Formula & Space group & Theory & Remark & Result \\
\hline
orthorhombic Bi$_3$O$_4$Cl & Cmcm, no. 63 & ML-HSE06 & - & optical dielectric constant 4.9 \\
Al2InFe3N6 & P-1 & ML-r²SCAN & - & direction-averaged coefficient of linear thermal expansion (CLTE) at 300 K 4 10⁻⁶/K \\
TiRu/InAs(100) Schottky contact & - & ML-r2SCAN with HSE06 band edges & this method failed a lab check & electron barrier height -0.4 eV \\
monoclinic ZnP$_2$ & C2/c, no. 15 & ML-r²SCAN & - & direction-averaged coefficient of linear thermal expansion (CLTE) at 300 K 7 10⁻⁶/K \\
triclinic MnCoP$_2$O$_7$ & P1, no. 1 & ML-r2SCAN+U & - & predicted band gap 3.4 eV \\
Sr3Y4HfNb2As9 & I4/m & ML-r²SCAN & - & predicted band gap 0.0 eV \\
amorphous SiO$_2$–HfO$_2$ dielectric stack incorporating a layer of Ge–Sn–O with cation fractions of 75% Ge and 25% Sn & - & ML-r²SCAN & a learned potential made the glass; this method failed a lab check; the HfO2 is largely crystalline & V$_t$ shift -0.08 V \\
amorphous SiO$_2$–HfO$_2$ dielectric stack incorporating a layer of Ce–Ge–O with cation fractions of 50% Ce and 50% Ge & - & ML-r²SCAN & a learned potential made the glass; this method failed a lab check; the HfO2 is largely crystalline & V$_t$ shift -0.40 V \\